Estimated by a model fitted to DFT

| Compound | Functional | Remark | Separation work [J m⁻²] |
|---|---|---|---|
| ZrTe(10-11) (P-6m2) with a ZrRh3(100) (Pm-3m) overlayer | estimated r2SCAN+rVV10 | - | 3.8 |
| AlSb(100) (F-43m) with a Zr(0001) (P6_3/mmc) overlayer | estimated r2SCAN+rVV10 | this method failed a lab check: work of separation | 2.5 |
| TaN(11-20) (P-6m2) with a Nb5Ge3(110) (I4/mcm) overlayer | estimated r2SCAN+rVV10 | - | 4 |
| MgTe(11-20) (P6_3mc) with a SrN2O6(100) (Pa-3) overlayer | estimated r2SCAN+rVV10 | - | 0.7 |